Estimates, from a fitted model

Table. ML-estimated Young's modulus [gigapascals].
Ni₆Au₅ = 139
Er₂Zr₂S₇ = 100
CaTi₂S₅ = 74
Ca₃Bi = 48.6
NbC₀.₈₆₇₆Si₀.₀₉₆₄ = 414
Sr₅Gd₂Hf₃Si₄O₂₂ = 153
MnZrInC = 158
GdCd₆ (Pm3̄m) = 70
Yb3NbO7 (Fm-3m) = 199
Ti₀.₆₅Ta₀.₁₁V₀.₂₄C₀.₆N₀.₄ = 464
Ni₅Ge₂O₉ = 219
CaB2 = 210
Ru0.8Rh0.2S1.95 (Pa-3) = 277
Hf₂Zr₃C₂N₃ = 419
PO₇ (Pm3̄) = 22.4
Hf₀.₁₅Ti₀.₈₅ = 120
Ti₀.₄₁Zr₀.₅₉B₂ = 541
Zr₄CrC₄N = 364
NaTiAsS5 = 37.1
Ni₄AlC₃ (P6₃/mmc) = 174
Nb₁.₉Mn₁.₁ = 191
Ta₀.₇₃Hf₀.₂₇C = 501
YbGeC6 = 151
C₂Mn₃Si = 266
Ni₂.₉₄₈₈Co₀.₀₉₁₂In₀.₈₈Nb₀.₀₈ = 174
Mn6Ni16Ge7 = 135
Ag₃.₉₆Na₀.₀₄WO₅ = 44.4
Zr0.5Hf0.5O0.82 = 259
Cu₂SnPt = 106
RbAg₅(AsS₄)₂ = 33.8
europium pyrosilicate = 151
Mo0.3W0.7N0.97 = 421